Estimates for ideal, clean interfaces

Compound & Method & Remark & Work of separation [J/m²] \\
\hline
Pm-3m CoGa(110) on F-43m AlSb(110) & ML-r2SCAN+rVV10 & this method failed a lab check: work of separation & 1.55 \\
Nb$_3$Te(100) (Pm$\bar{3}$n) deposited on CuS$_2$(100) (Pa$\bar{3}$) & ML-r2SCAN+rVV10 & - & 3.69 \\
NbPd$_3$(101) (I4/mmm) deposited on Pd$_5$B$_2$(100) (C2/c) & ML-r2SCAN+rVV10 & - & 4.47 \\
Cu$_2$HgSiSe$_4$(010) (Pmn2$_1$) deposited on SnTe(111) (Fm$\bar{3}$m) & ML-r2SCAN+rVV10 & - & 0.32 \\
TlBr(110) (Pm$\bar{3}$m) deposited on AlInAs$_2$(001) (P$\bar{4}$m2) [zincblende (100)] & ML-r2SCAN+rVV10 & - & 0.58 \\
HfB$_2$(10$\bar{1}$1) (P6/mmm) deposited on MgSe$_2$(100) (Pa$\bar{3}$) & ML-r2SCAN+rVV10 & this method failed a lab check: work of separation & 2.24 \\
C2/m NbSb2(001) on P63/mmc AuSn(10-10) & ML-r2SCAN+rVV10 & - & 1.85 \\
P63/mmc LiO(0001) on Immm Rb2PtS2(011) & ML-r2SCAN+rVV10 & - & 0.8 \\
I4/mcm Hf2Ge(112) on P63/mmc Hf(0001) & ML-r2SCAN+rVV10 & - & 4.13 \\
Pt(100) (Fm$\bar{3}$m) deposited on Pt$_3$Ge$_2$(100) (Pnma) & ML-r2SCAN+rVV10 & - & 3.71 \\
ZrSi(001) (Cmcm) deposited on V$_2$MoO$_8$(010) (Cmm2) & ML-r2SCAN+rVV10 & this method failed a lab check: work of separation & 2.76 \\
Bi(0001) on SnO2(101) (rutile structure) & ML-r2SCAN+rVV10 & this method failed a lab check: a work of adhesion's change between two substrates & 0.68 \\
BaNbO$_3$(100) (Pm$\bar{3}$m) deposited on SrTl(100) (Pm$\bar{3}$m) & ML-r2SCAN+rVV10 & - & 2.29 \\
BiInO$_3$(010) (Pna2$_1$) deposited on Ag$_3$PO$_4$(110) (P$\bar{4}$3n) & ML-r2SCAN+rVV10 & - & 1.05 \\
Ti$_2$AlN(0001) (P6$_3$/mmc) deposited on LaPb$_3$(111) (Pm$\bar{3}$m) & ML-r2SCAN+rVV10 & - & 2.79 \\
CuInS$_2$(101) (I$\bar{4}$2d) deposited on SrZn$_2$As$_2$(10$\bar{1}$1) (P$\bar{3}$m1) & ML-r2SCAN+rVV10 & - & 0.6 \\